Machine-learning estimates, not calculations

According to surrogate HSE06, a single F interstitial and Lu at a site normally held by Hf side by side in HfO2 [Pca21] has a charge-neutral pair binding energy of 0.84 eV.